Properties predicted by machine learning for materials that may not exist (not first-principles results)

[ML-r2SCAN with HSE06's shift] amorphous 74Nb2O5·18Ta2O5·8La2O3 (remark: a learned potential made the glass; this method failed a lab check): estimated Eg (Tauc) = 4.2 eV
[ML-r2SCANh] CuBeSi2SeS4 (P42/m, No. 84): ε(0) = 5.6
[ML-r2SCAN] ordered Ti14Al1.5In0.5B3 (R3, No. 146): E_form = -0.3 eV per atom
[ML-HSE06+SOC] In0.8125Al0.1875Sb/Zn0.375Mg0.625Te on InP(001) (remark: this method failed a lab check): conduction band offset of Zn0.375Mg0.625Te with respect to In0.8125Al0.1875Sb = 0.6 eV
[ML-r2SCAN] Ni54Y46 metallic glass (remark: a learned potential made the glass): formation energy E_f = -0.3 eV per atom
[ML-r2SCAN] SnMnNi2(331) (Fm-3m, No. 225): vacuum work function = 4.3 eV
[ML-r2SCAN+rVV10] BiCa2BaNa3Sb2 (Amm2, No. 38): CBM effective mass = 0.4 m_e
[ML-r2SCAN+rVV10 with HSE06 band edges] Ir4Si5(001) (P21/m) contact on C(111) (Fd-3m) (remark: this method failed a lab check): n-type Schottky barrier height = 4.4 eV
[ML-r2SCAN+rVV10] Cs3TeO4Cl (P-43m, No. 215): CBM effective mass = 0.6 m_e
[ML-r2SCAN with hybrid band edges] amorphous Ga0.7Nb0.3O1.8 on InSb (remark: a learned potential made the glass; this method failed a lab check): conduction band discontinuity (Ga0.7Nb0.3O1.8 minus InSb) = 2.0 eV
[ML-r2SCAN] Sc2Ti2Ni2O (P-3m1): bulk modulus B0 = 137 GPa
[ML-r2SCAN] Nb3ZrC4 (Ama2, No. 40): resistivity ρ at 300 K = 45 micro-ohm cm
[ML-r2SCAN+rVV10 with HSE06 band edges] Ag3YP2S8 (C2/c, No. 15), O-for-P substitution (O(P)), under the most favorable growth conditions for the defect (remark: further charges may be stable): formation energy (EF = Eg/2) = 2.7 eV
[ML-r2SCAN+rVV10 with HSE06 band edges] ZnTe(110) (F-43m) on top of CdS(110) (F-43m), fit 2: valence band offset of ZnTe with respect to CdS = 1.3 eV
[ML-r2SCAN with hybrid band edges] amorphous Ge0.6Mg0.4O1.6–GaN interface (remark: a learned potential made the glass; this method failed a lab check): conduction band discontinuity (Ge0.6Mg0.4O1.6 minus GaN) = 1.2 eV
[ML-r2SCAN] AuMn2Te6 (Pbca, No. 61): plasma energy = 2.0 eV
[ML-r2SCAN with HSE06 band edges] SiO(SeO3) (C2/m), Te on Si's site (remark: further charges may be stable): charge-state transition level (+/0) referenced to the VBM = 2.0 eV
[ML-r2SCAN+U] MnCo4Ca5O14 (P21, No. 4): effective mass (holes) = 6 m_e
[ML-HSE06+SOC] Al0.3125Ga0.6875As0.5625P0.4375/GaAsSb (25% Sb) heterostructure on In0.25Al0.75P(001) (remark: this method failed a lab check): conduction band offset of GaAs0.75Sb0.25 with respect to Al0.3125Ga0.6875As0.5625P0.4375 = -0.2 eV
[ML-r2SCAN] RhCo5Al (I41/amd, No. 141): E_form = -0.1 eV per atom
[ML-r2SCAN+rVV10] Cd3BeY3La3Te13 (C2/c, No. 15): E_form = -1.3 eV per atom
[ML-r2SCAN with HSE06 band edges] Ta2Pd3Se8 (Pbam), Hf on Ta's site (remark: further charges may be stable): charge-state transition level (+/0) referenced to the VBM = 0.1 eV
[ML-r2SCAN+rVV10 with HSE06 band edges] GeO2(110) (P42/mnm) on top of ScNiSb(110) (F-43m): valence band offset of GeO2 with respect to ScNiSb = -3.4 eV
[ML-r2SCAN] Ra2Sr10Ca3Ge5I10 (R-3): ion-clamped dielectric constant (r²SCAN) = 7.4